Machine-learning estimates, not calculations

HfB2(0001) (P6/mmm) on an As2S3(010) (P21/c) substrate by ML-estimated r2SCAN+rVV10 (remark: this method failed a lab check: work of separation) => work per unit area to separate the interface into two free surfaces 3.69 J m⁻²
Cu(111) (Fm-3m) on a Sb(01-15) (R-3m) substrate by ML-estimated r2SCAN+rVV10 => work per unit area to separate the interface into two free surfaces 1.46 J m⁻²
W2C(010) (Pbcn) on an YSi(010) (Cmcm) substrate by ML-estimated r2SCAN+rVV10 => work per unit area to separate the interface into two free surfaces 2.93 J m⁻²
ZrN(100) (Fm-3m) on a Nb5Se4(100) (I4/m) substrate by ML-estimated r2SCAN+rVV10 => work per unit area to separate the interface into two free surfaces 0.8 J m⁻²
Ba3TiS5(001) (I4/mcm) on a KF(100) (Fm-3m) substrate by ML-estimated r2SCAN+rVV10 => work per unit area to separate the interface into two free surfaces 0.35 J m⁻²
YPt3(111) (Pm-3m) on a SrMg(100) (Pm-3m) substrate by ML-estimated r2SCAN+rVV10 => work per unit area to separate the interface into two free surfaces 2.75 J m⁻²
Ta2C(0001) (P-3m1) on an AuSn4(001) (Ccce) substrate by ML-estimated r2SCAN+rVV10 => work per unit area to separate the interface into two free surfaces 2.89 J m⁻²
MgAl2O4(100) (Fd-3m) on a KF(100) (Fm-3m) substrate by ML-estimated r2SCAN+rVV10 => work per unit area to separate the interface into two free surfaces 0.9 J m⁻²
CuZn(110) on top of Si3N4(10−10) (α-silicon nitride structure) by ML-estimated r2SCAN+rVV10 (remark: this method failed its lab check) => reversible work per unit area to separate the interface into two free surfaces 2.1 J m⁻²
V2MoO8(010) (Cmm2) on a BeTe(110) (F-43m) substrate by ML-estimated r2SCAN+rVV10 => work per unit area to separate the interface into two free surfaces 1.15 J m⁻²
RuSe2(100) (Pa-3) on an InGaAs2(100) (P-4m2) [zincblende (110)] substrate by ML-estimated r2SCAN+rVV10 => work per unit area to separate the interface into two free surfaces 1.07 J m⁻²
ZnO(0001)B (P63mc) on a MgAl2C2(0001) (P-3m1) substrate by ML-estimated r2SCAN+rVV10 => work per unit area to separate the interface into two free surfaces 2.72 J m⁻²